Estimates, from a fitted model

ML-estimated total thermal conductivity [W/(m K)]:
Cs2NiAs2 (No. 63) = 0.99
BeTb1.9Cr0.1O4 = 3.09
H6C6SBrNO3 = 1.69
CsSe = 0.69
KEuSb = 1.48
Ag8Ge0.98Sn0.02S6 = 0.271
InSe2O5F = 2.09
Li2BiLuF8 (No. 88) = 1.41
KBa2Sc3O7 = 1.97
BaFe1.87Co0.13As2 = 2.15
BeAgAs = 3.19
KGd(SO4)2 = 2.64
LaPrSe2O (No. 129) = 1.60
HfFeSb (F-43m) = 11.6
Gd2CF2 (No. 164) = 3.82
Gd0.83Yb0.1Er0.02Sc0.05Ba0.1V0.9O4 (No. 141) = 5.3
CeNb4P12 = 4.82
Zr0.5Hf0.5Ti = 18.6
SrZn(CO3)2 = 2.28
NaErSbO4F = 2.29
ZrNiCd = 12.8
CdSe0.76Te0.24 = 3.17
Cs8ZrAs4 = 0.441
Ca2.93Co0.07Al2Ge3S12H0.28 = 1.38
Sr2Ag3Bi3S7O17 = 0.88
Cu2O5 = 9.3
Ba3Sb2 = 0.95
Mg0.05Cd0.95SnAs2 = 4.58
Mg0.15Zn0.85P2Ge = 15.6
SrS2Cl2O5 = 1.36
Pb0.6Sn0.4S = 0.54
NiSe6Ta3 = 2.17